Formula	Symmetry	Case	Theory	Remark	Result
Sn4Ge2Te3	Cmcm	-	ML-rev-vdW-DF2	-	ΔE_f -0.08 eV atom⁻¹
Al₃P₄Sc	Pmn2₁	-	ML-r²SCAN	-	shear modulus of elasticity 33.4 GPa
PdBi₂–monolayer WSSe (S side down) interface	-	-	ML-r²SCAN+rVV10	-	unrelaxed separation energy per unit area 0.35 J m-2
AlAs0.125P0.875/Al0.6875Ga0.3125As on InP(110)	-	-	ML-HSE06 + SOC	this method failed a lab check	valence band discontinuity ΔE_v (positive if higher in AlAs₀.₁₂₅P₀.₈₇₅) -0.40 eV
Cd(0001)–monolayer Sb₂Te₃ interface	-	-	ML-r²SCAN+rVV10	-	unrelaxed separation energy per unit area 0.49 J m-2
Cr₉Fe₂₁GeTi₂	Cm	-	ML-r²SCAN	-	ω_p 1.94 eV
F₇NbNi (010)	C222₁	-	ML-r²SCAN	-	VBM depth below vacuum 9.10 eV
tetragonal CuAu(001) on zinc-blende ZnTe(100), lattice match 2	-	-	ML-r²SCAN+rVV10	this method failed a lab check	work of separation per unit area 1.66 J m-2
In(101)–monolayer PtTe₂ interface	-	-	ML-r²SCAN+rVV10 with HSE06 band edges	this method failed a lab check	Schottky barrier Φ_n 0.60 eV
Re₃TaZr₂	R3̄m	-	ML-r²SCAN	-	predicted E_gap 0.00 eV
CCa₂GaNi₂	Immm	-	ML-r²SCAN	-	ω_p 3.83 eV
NiPdPtSc (011)	Pmmm	-	ML-r²SCAN	-	electron work function 4.20 eV
La14RhAl	P4/mmm	-	ML-r²SCAN	-	predicted E_gap 0.00 eV
Mg3ThS7	Imm2	-	ML-r²SCAN+rVV10	-	electron effective mass m* 0.74 m0
La₁₇O₃₆Pb₆Tc	Pmmn	-	ML-r²SCAN	-	shear modulus of elasticity 32.0 GPa
As₂Au₃KRb₂	R3̄m	-	ML-HSE06	-	predicted E_gap 1.62 eV
AlCu₂Tm₆	Immm	-	ML-r²SCAN+rVV10	-	ΔE_f -0.25 eV atom⁻¹
Ca₂O₄S₄Ti₃	P1	-	ML-r²SCAN+rVV10	-	shear modulus of elasticity 36.4 GPa
Pbam PbZrO3(001) on Fm-3m SrS(100)	-	-	ML-r²SCAN+rVV10 with HSE06 band edges	-	valence band discontinuity ΔE_v (positive if higher in PbZrO₃) -0.88 eV
rhombohedral Zr₃O(0001) on top of orthorhombic CsCuO(110)	-	-	ML-r²SCAN+rVV10 with HSE06 band edges	this method failed a lab check	Schottky barrier Φ_n 0.90 eV
BaGe₄Rh₂S₆	Pbca	bromine replacing sulfur	ML-DD-RSH-CAM	further charges may be stable	(-/0) level relative to the valence band maximum 1.83 eV
rhombohedral RbNdS₂(0001)/tetragonal CuGaSe₂(110) stack	-	-	ML-r²SCAN+rVV10 with HSE06 band edges	4f levels left out	valence band discontinuity ΔE_v (positive if higher in RbNdS₂) 1.06 eV
NbS₂–monolayer ZrS₃ interface	-	-	ML-r²SCAN+rVV10 with HSE06 band edges	this method failed a lab check	Schottky barrier Φ_n 1.46 eV
Os(101̄0)–monolayer PbI₂ interface	-	-	ML-r²SCAN+rVV10 with HSE06 band edges	this method failed a lab check	Schottky barrier Φ_n 0.22 eV
La5Sn2Ge	Pbam	-	ML-r²SCAN	-	electron-phonon resistivity at 300 K 233 uOhm cm
Ag₂MoO₄ (010)	Cmcm	-	ML-r²SCAN+U+rVV10	-	VBM depth below vacuum 6.47 eV
Nb4GeC2N	P-6m2	-	ML-r²SCAN	-	ω_p 5.03 eV
Ca2Ge3O8	C2/m	I on O's site, in the growth that favours it most	ML-r²SCAN with HSE06 band edges	further charges may be stable	formation energy ΔE_f with the Fermi level at the center of the bandgap 2.59 eV
Ag	R-3m	dilute Ga solute	ML-r²SCAN+rVV10	-	solution energy relative to the elemental solute 0.00 eV
Ta2MnRu	P4/mmm	(113) surface	ML-GGA-PBEsol	-	surface energy 3.06 J m-2
Si₀.₂₁As₀.₁₄Te₀.₄₉Se₀.₁₆ glass	-	-	an ML model of a learned potential	-	ρ 4.37 g/cm^3
Al₄Ba₂Pt₇Sb₂Y₂ (101)	Imm2	-	ML-r²SCAN	-	electron work function 3.43 eV